Neural-network predictions for real and hypothetical materials:

When CaZr(ScO3)2 (R-3) is calculated with ML-r2SCAN, quasi-harmonic to first order, the r2SCAN-calculated average linear thermal expansivity at T = 300 K is 7.5 ppm/K.
When the interface of AlP with In0.75Al0.25As0.0625P0.9375 on GaAs(110) is calculated with ML-HSE06 with spin–orbit coupling (remark: this method failed a lab check), the conduction band step from AlP to In0.75Al0.25As0.0625P0.9375 is 0.29 eV.
When SrBeSi2Sb2O9 (P4122) is calculated with ML-r²SCAN, the hole eff. mass is 5.1 m_e.
We ran ML-r2SCAN+rVV10 on C17H11NO (No. 2) and found that its K0 is 12.9 GPa.
When ZnCsO3 (No. 62) is calculated with ML-r²SCAN, the modulus of elasticity in shear is 10.6 GPa.
We ran ML-r²SCAN on the TiRu/F-terminated diamond(110) metal-semiconductor junction and found that its areal energy density of the interface is -3.51 J/m^2.
When Al2CdGe3O10 (P1) is calculated with ML-r2SCAN and r2SCAN+rVV10, the high-frequency relative permittivity is 3.10.
We ran ML-QSGW on Ga5Sb3Te3 (No. 25) and found that its estimated band gap Eg is 1.02 eV.
We ran ML-HSE06 on AlGaYDyO6 (No. 2) (remark: 4f levels left out) and found that its estimated band gap Eg is 6.82 eV.
When a largely disordered La/a-ZrO2 gate stack, with 7 O/nm² at the interface is calculated with ML-r²SCAN (remark: a learned potential made the glass; this method failed a lab check), the eWF is 3.51 eV.
When ZnSiB2N4 (No. 82) is calculated with ML-r²SCAN, the modulus of elasticity in shear is 197 GPa.
When Ni with Si in solid solution (500 K) is calculated with ML-r²SCAN, the ΔG_seg (bulk → GB) is -0.41 eV.
When AlGeGaOx glass (Al:Ge:Ga = 85:9:6) is calculated with ML-r²SCAN (remark: a learned potential made the glass), the total dielectric constant (electronic + ionic) is 8.9.
When the interface of In0.375Al0.625As0.6875P0.3125 with ZnSe on GaAs(110) is calculated with ML-HSE06 with spin–orbit coupling (remark: this method failed a lab check), the valence band step from ZnSe to In0.375Al0.625As0.6875P0.3125 is 0.70 eV.
When I-42d CuAlSe2(101) on Pnma SrCaGe(100) is calculated with ML-r2SCAN+rVV10 with HSE06 band edges, the valence band step from SrCaGe to CuAlSe2 is -1.57 eV.
When CoCr2Se3S (Cm) is calculated with ML-r²SCAN, the enthalpy of formation is -0.74 eV per atom.